1. LaY2C2 (R-3m), (0001) surface: an ML model of the study of adsorption in HSE06 (starting from r2SCAN's structures) adsorption energy of H by HSE06 -1.08 eV
2. Ti₁₂In₃Ge(012) slab (No. 47): ML-r2SCAN adsorption energy of O by r2SCAN -3.64 eV
3. Ta₄Mg₅Pt(001) slab (No. 10): ML-r2SCAN adsorption energy of H by r2SCAN -0.22 eV
4. MoNb₃N₅(001) slab (No. 63): ML-r2SCAN adsorption energy of F by r2SCAN -1.99 eV
5. Cu₃Au₂Zn₃(100) slab (No. 47): an ML model of the study of adsorption in HSE06 (starting from r2SCAN's structures) adsorption energy of H by HSE06 -0.10 eV
6. Cr₇Ga₃Pt₁₄Au₄(111) slab (No. 47): ML-RPBE adsorption energy of H by RPBE -0.40 eV
7. Co4V2OsGa5 (P3m1), (11-20) surface: an ML model of the study of adsorption in HSE06 (starting from r2SCAN+rVV10's structures) adsorption energy of H by HSE06 -0.87 eV
8. ordered HgTe₀.₈S₀.₂(0001) slab (No. 156): ML-BEEF-vdW, on RPBE's structures adsorption energy of O by BEEF-vdW 1.90 eV
9. manganese mononitride(100) slab (No. 225): ML-r2SCAN adsorption energy of OH by r2SCAN 0.33 eV
10. YMo₄N₅(010) slab (No. 6): an ML model of the study of adsorption in HSE06+D4 (starting from r2SCAN's structures) adsorption energy of CO by HSE06+D4 -2.11 eV
11. PrCuSn(210) slab (No. 62): ML-r2SCAN adsorption energy of H by r2SCAN -0.68 eV
12. kesterite Cu₂NiGeS₄(100) slab: an ML model of the study of adsorption in HSE06 (starting from r2SCAN's structures) adsorption energy of CO by HSE06 -0.94 eV
13. Pt₆BeAl₂(101̄0) slab (No. 189): ML-RPBE adsorption energy of CO by RPBE -1.44 eV
14. Nb7In6 (P-1), (110) surface: ML-RPBE adsorption energy of H by RPBE -0.72 eV
15. Y₆Sc₂Ta₄Zn(022̄1) slab (No. 160): ML-r2SCAN adsorption energy of S by r2SCAN -3.88 eV
16. LaTi₄N₃(101̄0) slab (No. 194): ML-r2SCAN adsorption energy of CO by r2SCAN -2.94 eV